Output of a DFT surrogate:

Crystal; Method; Remark; Formation energy [eV per atom]
amorphous Sb13Ta4S46Te37; ML-r2SCAN+D3; a learned potential made the glass; -0.05
melt-quenched amorphous MgO-Y2O3-SiO2-La2O3 (23.1 mol% SiO2, 19.9 mol% Y2O3 and 8.3 mol% La2O3, balance MgO); ML-r²SCAN; a learned potential made the glass; -3.30